# Machine-learning estimates for known or invented materials (not simulated directly)

* Ba<sub>3</sub>SbN (space group Pm-3m), at 300 K: ML-r²SCAN four-phonon scattering as a percentage of all scattering of heat-carrying phonons 19.8
* Ru<sub>3</sub>Zn<sub>2</sub>O<sub>8</sub> (space group C2/m), at 300 K: ML-r²SCAN+U four-phonon scattering as a percentage of all scattering of heat-carrying phonons 6.3
* ZrSeO<sub>5</sub> (space group C2/c), at 300 K: ML-r²SCAN four-phonon scattering as a percentage of all scattering of heat-carrying phonons 20.2
* YAl3N4 (space group I4/mmm), at 300 K: ML-r²SCAN four-phonon scattering as a percentage of all scattering of heat-carrying phonons 9.1
* BiCaSr<sub>17</sub>BrO<sub>20</sub> (space group Pca2<sub>1</sub>), at 300 K: ML-r²SCAN four-phonon scattering as a percentage of all scattering of heat-carrying phonons 10.9
* Y2NiHfO6 (space group P21/c), at 300 K: ML-r²SCAN+U four-phonon scattering as a percentage of all scattering of heat-carrying phonons 9.5
* Ca6N2Te3 (space group I4/mmm), at 300 K: ML-r²SCAN+rVV10 four-phonon scattering as a percentage of all scattering of heat-carrying phonons 9.2
* CaBe<sub>2</sub>V<sub>2</sub>O<sub>8</sub> (space group P-1), at 300 K: ML-r²SCAN four-phonon scattering as a percentage of all scattering of heat-carrying phonons 11.1